ML estimates for possibly hypothetical materials (not first-principles results)

Calculations on Pb3Ti deposited on amorphous SiO2 with ML-r²SCAN (remark: a learned potential made the glass; this method failed a lab check) yield an EWF of 3.99 eV. With ML-r²SCAN, we obtain for crystalline VWC2 deposited on amorphous ZrO2, interfacial oxygen 4.5 nm⁻² (remark: a learned potential made the glass; this method failed a lab check) an EWF of 4.06 eV. With ML-r²SCAN, we obtain for CrPb deposited on amorphous HfO2 (remark: a learned potential made the glass; this method failed a lab check) an EWF of 4.18 eV. With ML-r²SCAN, we obtain for crystalline Ir3ZrN4 deposited on amorphous HfO2 (remark: a learned potential made the glass; this method failed a lab check) an EWF of 4.49 eV.